Estimated by a model fitted to DFT

The C$_\text{O}$-B$_\text{Hf}$ associate in m-hafnium oxide was studied in ML-estimated HSE, where its binding energy of the complex for (B$_\text{Hf}$–C$_\text{O}$)$^{+}$ formed from B$_\text{Hf}^{-}$ + C$_\text{O}^{2+}$ (positive = bound) equals 3.84 eV. Cl on Si's site next to Sn on Si's site in 4H-SiC (P63mc) was studied in ML-estimated HSE (remark: shallow levels aren't counted), where its (2-/-) charge transition level above the VBM equals 3.12 eV. Within ML-HSE, the O$_\text{i}$-Ca$_\text{Zn}$ associate in IGZO (P2/m, monoclinic) (an ordered alloy) is found to have a binding energy of the complex for (Ca$_\text{Zn}$–O$_\text{i}$)$^{0}$ formed from Ca$_\text{Zn}^{0}$ + O$_\text{i}^{0}$ (positive = bound) of 0.23 eV. Within ML-r²SCAN, Sb migration by the vacancy mechanism in ZrO2 (P42/nmc) (tetragonal, on Zr's site, paired with a vacancy of Zr, charge -3) is found to have a migration barrier of 3.02 eV.